Values estimated by a neural network for possibly hypothetical materials (not calculations)

Q: What does ML-r2SCAN give for Cd2ZnTe3(1 1 0) [No. 36]?
A: The ionization potential (IP) is 5.6 eV.